Formula  Method  Remark  Electron barrier [eV]
Ba$_3$SnO(100)/KNbO$_3$(010) stack  ML-r²SCAN+rVV10 with HSE06 band edges  this method failed a lab check  -0.13
Ta$_5$B$_6$(111)/BaZrO$_3$(100) stack  ML-r²SCAN+rVV10 with HSE06 band edges  this method failed a lab check  1.42
Y$_3$Ge$_5$(011)/Bi$_2$Te$_3$(0001) stack  ML-r²SCAN+rVV10 with HSE06 band edges  this method failed a lab check  -0.70
Cu(111)/Sr$_3$P$_4$(010) stack  ML-r²SCAN+rVV10 with HSE06 band edges  this method failed a lab check  0.56
HfSi$_2$(010)/KAlF$_4$(001) stack  ML-r²SCAN+rVV10 with HSE06 band edges  this method failed a lab check  4.47
Mg(0001)/ZnO(0001)A stack  ML-r²SCAN+rVV10 with HSE06 band edges  this method failed a lab check  0.08
Pnma SrNbO3(010) on C2/c Bi2Ti4O11(100)  ML-r²SCAN+rVV10 with HSE06 band edges  this method failed a lab check  0.35
YZn(100)/YInO$_3$(10$\bar{1}$0) stack  ML-r²SCAN+rVV10 with HSE06 band edges  this method failed a lab check  -0.03
TiB(001)/BeTe(110) stack  ML-r²SCAN+rVV10 with HSE06 band edges  this method failed a lab check  1.25
Fe(100)/SnF$_4$(001) stack  ML-r²SCAN+rVV10 with HSE06 band edges  this method failed a lab check  0.11
Pt$_3$Te$_4$(0001)/Li$_2$Te(111) stack  ML-r²SCAN+rVV10 with HSE06 band edges  this method failed a lab check  2.63
Pd$_2$Si(0001)/Ga$_7$Te$_{10}$(01$\bar{1}$2) stack  ML-r²SCAN+rVV10 with HSE06 band edges  this method failed a lab check  0.94
LaCu$_2$(0001)/tetragonal PbTiO$_3$(100) stack  ML-r²SCAN+rVV10 with HSE06 band edges  this method failed a lab check  0.13
BaPd(010)/ferroelectric orthorhombic ZrO$_2$(110) stack, fit 3  ML-r²SCAN+rVV10 with HSE06 band edges  this method failed a lab check  1.18
Fm-3m HoAs(100) on Fm-3m HoN(100)  ML-r²SCAN+rVV10 with HSE06 band edges  this method failed a lab check; 4f levels left out  0.11
I4/mcm CoSn2(101) on R-3m TlBiS2(10-14)  ML-r²SCAN+rVV10 with HSE06 band edges  this method failed a lab check  -0.26
R-3m Sb(0001) on Pnma SrSnO3(001)  ML-r²SCAN+rVV10 with HSE06 band edges  this method failed a lab check  0.26
Zr$_3$O(0001)/AgCuS(100) stack  ML-r²SCAN+rVV10 with HSE06 band edges  this method failed a lab check  0.41
Pbam Y4C5(010) on P42/nmc MgI2(001)  ML-r²SCAN+rVV10 with HSE06 band edges  this method failed a lab check  0.47
cubic TaN(100)/RbF(100) stack  ML-r²SCAN+rVV10 with HSE06 band edges  this method failed a lab check  0.58
CoPt(001)/CaO(100) stack  ML-r²SCAN+rVV10 with HSE06 band edges  this method failed a lab check  2.30
NbAs(101)/BaHBr(001) stack  ML-r²SCAN+rVV10 with HSE06 band edges  this method failed a lab check  1.44
HfC(100)/NaCl(100) stack  ML-r²SCAN+rVV10 with HSE06 band edges  this method failed a lab check  2.65
NdTe(100)/Gd$_2$Ti$_2$O$_7$(100) stack  ML-r²SCAN+rVV10 with HSE06 band edges  this method failed a lab check; 4f levels left out  0.39
W$_2$B(001)/TiO$_2$(112) [I4$_1$/amd] stack  ML-r²SCAN+rVV10 with HSE06 band edges  this method failed a lab check  0.28
Pbcn Mo2C(010) on I-42d AgInTe2(001)  ML-r²SCAN+rVV10 with HSE06 band edges  this method failed a lab check  0.42
CaAg(010)/SnSe(010) [Cmcm] stack  ML-r²SCAN+rVV10 with HSE06 band edges  this method failed a lab check  -0.19
Pmmn RuB2(001) on F-43m ZnTe(110)  ML-r²SCAN+rVV10 with HSE06 band edges  this method failed a lab check  1.18
ScSe(100)/SiO$_2$(101) [P4$_3$2$_1$2] stack  ML-r²SCAN+rVV10 with HSE06 band edges  this method failed a lab check  2.54
TiRe(110)/AlN(0001)A stack  ML-r²SCAN+rVV10 with HSE06 band edges  this method failed a lab check  2.85
TbAs(100)/ZnTe(110) stack  ML-r²SCAN+rVV10 with HSE06 band edges  this method failed a lab check; 4f levels left out  1.25
P63/mmc Ti3Al(0001) on P63mc ZnS(0001)A [4H polytype]  ML-r²SCAN+rVV10 with HSE06 band edges  this method failed a lab check  1.33